Surrogate-model predictions

We ran ML-predicted r2SCAN on the Cr_Si-V_Si pair with charge 0 in SiC [P63mc] (4H) and found that its activation energy for migration is 5.28 eV.
We ran surrogate HSE06 on the Mg_Be-Te_O pair in wurtzite BeO (remark: shallow levels aren't counted) and found that its transition level above valence band (+1/0) is 2.58 eV.